Estimated by a model fitted to DFT

surrogate r²SCAN+rVV10 gives P213 PdGa(110) on Pnnm InS(100) (remark: this method failed a lab check: work of separation) an ideal work of separation (W_sep) of 1.01 J/m^2.

surrogate r²SCAN+rVV10 predicts that SrGeTeO6(0001) with a ThRh3(111) overlayer (remark: this method failed a lab check: work of separation) has an ideal work of separation (W_sep) of 0.91 J/m^2.

surrogate r²SCAN+rVV10 gives P63/mmc MnSb(10-11) on I4122 CdAs2(100) (remark: this method failed a lab check: work of separation) an ideal work of separation (W_sep) of 1.18 J/m^2.

surrogate r²SCAN+rVV10 predicts that Cmcm NbB(111) on F-43m BAs(110) (remark: this method failed a lab check: work of separation) has an ideal work of separation (W_sep) of 2.66 J/m^2.

surrogate r²SCAN+rVV10 predicts that RuTe2(100) with a ScPt(110) overlayer (remark: this method failed a lab check: work of separation) has an ideal work of separation (W_sep) of 1.78 J/m^2.

surrogate r²SCAN+rVV10 predicts that CaS(100) with a V2Se9(110) overlayer has an ideal work of separation (W_sep) of 0.3 J/m^2.

surrogate r²SCAN+rVV10 gives F-43m CdS(111)B on P-62m CaAgAs(10-10) an ideal work of separation (W_sep) of 1.38 J/m^2.

surrogate r²SCAN+rVV10 predicts that Al4CO4(110) with an YZn(110) overlayer (remark: this method failed a lab check: work of separation) has an ideal work of separation (W_sep) of 1.6 J/m^2.

surrogate r²SCAN+rVV10 gives NaMgF3(010) with a Sr2Si(001) overlayer an ideal work of separation (W_sep) of 0.64 J/m^2.

surrogate r²SCAN+rVV10 predicts that CrI3(0001) with a hexagonal CdS(10-10) overlayer has an ideal work of separation (W_sep) of 0.25 J/m^2.

surrogate r²SCAN+rVV10 gives SnF3(100) with a CuAlTe2(001) overlayer an ideal work of separation (W_sep) of 1.14 J/m^2.

surrogate r²SCAN+rVV10 predicts that Ag(100) with a PtGe(101) overlayer has an ideal work of separation (W_sep) of 2.07 J/m^2.